Estimates for ideal, clean interfaces

At the ML-r2SCAN+rVV10 level, Au(111) deposited on rutile-type SnO<sub>2</sub>(100) (remark: this method failed a lab check: a work of adhesion's change between two substrates) shows a work of interfacial separation per unit area of 0.78 J/m2.
At the ML-r2SCAN+rVV10 level, orthorhombic ScAlN<sub>2</sub>(010) [wurtzite (10-10)]/cubic antiperovskite Ca<sub>3</sub>PN(110) shows an interface separation energy of 1.23 J/m2.
According to ML-r2SCAN+rVV10, tetragonal Nb<sub>3</sub>B<sub>2</sub>(110)/trigonal Ho<sub>2</sub>O<sub>2</sub>Se(0001) (remark: this method failed a lab check: work of separation) has an interface separation energy of 2.24 J/m2.
According to ML-r2SCAN+rVV10, orthorhombic Sb<sub>2</sub>S<sub>3</sub>(100)/cubic SrO(100) has an interface separation energy of 0.41 J/m2.
According to ML-r2SCAN+rVV10, trigonal MgBe<sub>2</sub>N<sub>2</sub>(0001)/orthorhombic BiTaO<sub>4</sub>(100) has an interface separation energy of 1.26 J/m2.
At the ML-r2SCAN+rVV10 level, Ca(001) deposited on CrB-type YSi(010) (remark: this method has passed no lab check, and failed one on pairs that react) shows a work of interfacial separation per unit area of 1.2 J/m2.
At the ML-r2SCAN+rVV10 level, monoclinic Nb<sub>2</sub>Se(001)/hexagonal Hf(0001) shows an interface separation energy of 2.62 J/m2.
According to ML-r2SCAN+rVV10, P213 PtAl(110) on Pm-3n W(110) has an interface separation energy of 5.03 J/m2.